Estimates, from a fitted model

Columns: ML-estimated Young's modulus [GPa]; ML-estimated bulk modulus B [GPa]
ZrTa4B5 | 500 273
NbSRh | 200 182
Li0.9Na0.1 | 9 11.8
Ni2Mn1.7In0.3 | 150 124
C5GdH6O7 | 38 30.4
Fe23O6 | 120 141
TbSn0.68Ge1.32 | 110 72
Ti3Nb2B3N2 | 460 256
RuAs2.7Sb0.3 | 200 133
NbCr2PO8 | 200 119
Fe0.7Ru0.3Ge | 180 149
NdMn2 | 69 63
Ba0.4K0.6Fe2As2 | 80 55
Sc2Pd | 78 94
Ce3In13Pt4 | 90 83
TmPSe4 | 41 34.1
Ta0.54Fe0.3478Mn0.0222Al0.09 | 250 215
Mg12MoW3N16 | 160 116
Hf4ZrC4N | 450 244
CoW | 300 284
Nd0.96Mn0.04 | 40 33.5
Ti0.2Hf0.8C0.86N0.1 | 440 236
Mg6BeNi4O9 | 200 155
HfNiTaNbC4 | 380 273
SrCu3Ti3.76Si0.24O12 | 260 208
La2Tb2Yb2Si6O21 | 170 139
Ir0.4Mn0.388Cr0.012Ag0.2 | 210 168
SiBMo | 430 239
W0.324Mo0.036Ta0.43V0.21B (Fm-3m) | 512 297
Nb2SnS | 150 136
Ti0.25W0.75 | 280 252
VCuNi | 200 171